Estimated by a model fitted to DFT

Calculations on a B atom occupying a Si lattice site adjacent to a vanadium atom occupying a C lattice site in 4H-SiC with ML-estimated hybrid DFT (HSE06) yield a binding energy (positive if they attract) (B_Si(0) + vanadium_C(+2) → B_Si–vanadium_C(+2)) of 2.19 eV.
With estimated hybrid DFT (HSE06), we obtain for the K-P pair (K_Si–P_Si) in diamond cubic Si (space group Fd-3m) a binding energy (positive if they attract) (K_Si(-2) + P_Si(+1) → K_Si–P_Si(-1)) of 1.74 eV.
With surrogate hybrid DFT (HSE06), we obtain for a vacancy of Ga next to interstitial Ni in wurtzite GaN (space group P63mc) a binding energy (positive if they attract) (v_Ga(0) + Ni_i(+2) → v_Ga–Ni_i(+2)) of 2.15 eV.
Calculations on the Hf-Y pair (Hf_Si–Y_Si) in alpha-quartz SiO2 (space group P3_221) with surrogate hybrid DFT (HSE06) yield a binding energy (positive if they attract) (between neutral defects) of 0.43 eV.
Calculations on the As-Ca pair (As_N–Ca_B) in h-BN with ML-predicted hybrid DFT (HSE06) yield a binding energy (positive if they attract) (Fermi level at mid-gap) of 0.99 eV.
Calculations on Fe on Al's site next to interstitial H in alpha-Al2O3 (space group R-3c) with ML-predicted hybrid DFT (HSE06) yield a binding energy (positive if they attract) (Fe_Al(-1) + H_i(-1) → Fe_Al–H_i(-2)) of 0.37 eV.
With ML-estimated hybrid DFT (HSE06), we obtain for the Li-Na pair (Li_Ga–Na_i) in zincblende GaAs a binding energy (positive if they attract) (between neutral defects) of 1.89 eV.
With estimated hybrid DFT (HSE06), we obtain for a vacancy of Al next to interstitial vanadium (V, which isn't a vacancy) in wurtzite AlN (space group P63mc) a binding energy (positive if they attract) (Fermi level at the valence band's top) of 2.07 eV.
Calculations on Cl on O's site next to Mo on Ga's site in β-Ga2O3 (space group C2/m) with estimated hybrid DFT (HSE06) yield a binding energy (positive if they attract) (between neutral defects) of 0.02 eV.
With estimated hybrid DFT (HSE06), we obtain for the Ge-Si pair (Ge_Zr–Si_Zr) in monoclinic ZrO2 (space group P2_1/c) a binding energy (positive if they attract) (Fermi level at mid-gap) of 0.61 eV.
Calculations on Ca on Hf's site next to Li on Hf's site in monoclinic HfO2 (space group P21/c) with estimated hybrid DFT (HSE06) yield a binding energy (positive if they attract) (Ca_Hf(-2) + Li_Hf(-1) → Ca_Hf–Li_Hf(-3)) of 0.52 eV.
With estimated hybrid DFT (HSE06), we obtain for the Bi-H pair (Bi_C–H_i) in cubic diamond (C) a binding energy (positive if they attract) (Bi_C(0) + H_i(0) → Bi_C–H_i(0)) of 2.04 eV.